ML estimates (not first-principles results):

SrAcTcN$_4$ (P2$_1$/m), (401) surface
functional: ML-r²SCAN
valence band maximum below the vacuum level: 3.95 eV

CuZnO$_2$ (Pnnm), (120) surface
functional: ML-r2SCAN+U
valence band maximum below the vacuum level: 5.37 eV

RhSnBr$_5$ (P2$_1$), (101) surface
functional: ML-r2SCAN+rVV10
valence band maximum below the vacuum level: 6.58 eV

MgGeN$_2$ (Pna2$_1$), (100) surface
functional: ML-r2SCAN+rVV10
valence band maximum below the vacuum level: 5.01 eV

Sb$_2$TeSe$_2$ (R-3m), (0001) surface
functional: ML-r2SCAN+rVV10
valence band maximum below the vacuum level: 5.51 eV

Cs2As6Te (P-1), (02-3) surface
functional: ML-r²SCAN
valence band maximum below the vacuum level: 4.07 eV

Ba$_2$AsN$_2$ (C2/m), (100) surface
functional: ML-r2SCAN+rVV10
valence band maximum below the vacuum level: 2.49 eV

Li$_3$NdP$_2$ (Ia-3), (111) surface
functional: ML-r²SCAN
remark: 4f levels left out
valence band maximum below the vacuum level: 3.48 eV

ZnCl$_2$ (Cmce), (110) surface
functional: ML-r2SCAN+rVV10
valence band maximum below the vacuum level: 7.82 eV

RbTlPdI$_4$ (P4/mmm), (112) surface
functional: ML-r²SCAN
valence band maximum below the vacuum level: 5.66 eV

CsSrP (P4/nmm), (102) surface
functional: ML-r²SCAN
valence band maximum below the vacuum level: 2.20 eV

IrOsAsTeSeS (P2$_1$), (001) surface
functional: ML-r2SCAN+rVV10
valence band maximum below the vacuum level: 5.09 eV

Rb2TiTe3O12 (P321), (0001) surface
functional: ML-r²SCAN
valence band maximum below the vacuum level: 5.23 eV

Rb$_4$Si$_5$Mo$_2$As$_6$ (R-3), (10-11) surface
functional: ML-r²SCAN
valence band maximum below the vacuum level: 3.30 eV

HfW$_2$O$_8$ (P-31c), (0001) surface
functional: ML-r²SCAN
valence band maximum below the vacuum level: 9.53 eV

Cs$_9$Co$_2$RhSe$_3$O$_6$ (Cm), (110) surface
functional: ML-r2SCAN+U
valence band maximum below the vacuum level: 2.55 eV